Estimates, from a fitted model

# ML-estimated C_11 [gigapascals]; ML-estimated formation energy [eV/atom]; ML-estimated highest optical phonon frequency [cm⁻¹]; ML-estimated atomic volume Ω [Å³]
Sm0.25Gd0.75Cl3: 58 -2.62 274 25
AgHoF4: 140 -3.27 442 13.9
Hf$_{0.84}$Y$_{0.16}$O$_{1.909}$: 370 -3.85 788 11.9
Al$_{0.81}$Sc$_{0.19}$N: 330 -1.71 810 10.9
BaICl3F10: 19 -1.66 710 18.5
Ta$_6$Mg$_3$Cr$_3$Co$_3$Pd$_4$: 280 -0.22 362 15.2
Ca$_{0.9}$Au$_{0.1}$: 31 -0.20 174 40
Fe2Ti2O7: 320 -2.57 748 10.6
Er$_{0.08}$Yb$_{0.92}$PO$_4$ (I4$_1$/amd): 280 -3.27 1088 11.6
Au$_{0.1}$Ag$_{0.9}$ (Fm$\bar{3}$m): 140 -0.02 168 17.0
Ag0.97Au0.03: 130 0.00 174 17.1
Ge$_6$C$_5$: 370 0.18 777 12.5
Fe$_{0.95}$Li$_{0.05}$: 210 0.03 350 12.0
PbCl: 40 -0.85 152 29
AgSn$_2$: 90 -0.02 135 24
Ta$_{0.47}$Mo$_{0.53}$: 380 -0.19 232 16.6